Approximate values: calculated results with some random noise added.

Approximate r²SCAN | the Cu–Zn complex (Cu_i–Zn_Si) in diamond cubic Si (#227) | binding energy of the complex for (Zn_Si-Cu_i)× from Zn_Si′ + Cu_i• (energy released on pairing) | 1.06 eV
For the Si–B complex (Si_Ge–B_Ge) in diamond-cubic Ge (#227), approximate r²SCAN gives the lowest energy found at a separation of 4.71 Å relative to the nearest-neighbor pair (charge state -1) as 0.30 eV.
Approximate r²SCAN predicts the grain boundary segregation energy for the lowest-energy site for the Ir host with Br solute at T = 400 K to be -2.18 eV.
For the vacancy–Al complex (V_N–Al_Si) in sinoite (N2OSi2) (remark: Al_Si–v_N can rearrange into a lower defect), the (0/-1) level relative to the valence band maximum expected from approximate HSE06 is about 3.92 eV.
Approximate HSE06 | B interstitial migration in La2O3 (#164, hexagonal, q = +3) (remark: The lowest form's or the saddle's largest moves, in the smaller cell and then in HSE06, add up to over 0.8 Å, so HSE06's value is less sure) | (0 0 1) in-plane migration barrier | 1.45 eV
If you need the metastable (+5/+4) level relative to the valence band maximum for the Sn–S complex (Sn_Ga–S_O) in monoclinic Ga2O3 (remark: S_O–Sn_Ga(+5) may not be converged), approximate HSE06 gives about 1.26 eV.
Our approximate HSE06 estimate of the metastable (0/-1) level's depth below the conduction band minimum for the F–P complex (F_i–P_Si) in quartz (O2Si) (#154) (remark: P_Si–F_i(0) is lower with its parts further apart) is about 0.3 eV.
Q: What is the approximate r²SCAN (1 0 0) in-plane migration barrier for H interstitial migration in O2Zr (#14, monoclinic, q = +1)? A: about 0.38 eV.
Checked the approximate r²SCAN impurity-vacancy binding energy (positive for attraction) for V_Nb-mediated Cu_Nb diffusion in Nb (#229, bcc) and got about 0.38 eV.
The binding energy of the complex for (N_S-Se_S)′ from N_S′ + Se_S× (energy released on pairing) that approximate HSE06 assigns to the Se–N complex (Se_S–N_S) in 2H-MoS2 (#194) (remark: N_S–Se_S(-1) has its parts in two layers) is -0.16 eV.
Within the approximate r2SCAN+rVV10 with HSE06 band edges approximation, the valence band offset of CaMg2As2 with respect to Y3TaO7 for CaMg2As2(0001) on Y3TaO7(110) takes the value 3.53 eV.
Note that the approximate HSE06 binding energy of the complex for neutral pair from neutral constituents (energy released on pairing) for Cu on Ga's site next to Se on As's site in zinc-blende GaAs (F-43m) is 1.36 eV.
Within approximate r²SCAN, the (-2/-4) level relative to the valence band maximum for Mg on Hf's site next to Sn on Hf's site in monoclinic HfO2 (P21/c) comes to 3.86 eV.
The predicted upper bound to the energy barrier for migration in three dimensions for Pt migration by the interstitial mechanism in Al2O3 (C2/m, θ-phase, charge +2), using approximate r²SCAN, is 2.51 eV.
Estimated binding energy of the complex for Fermi level at the host's own trapped hole's level (energy released on pairing) for the Y–Ta complex (Y_Hf–Ta_Hf) in baddeleyite-type HfO2 (remark: the host may rearrange around Y_Hf(+1)) (approximate HSE06): -0.41 eV.
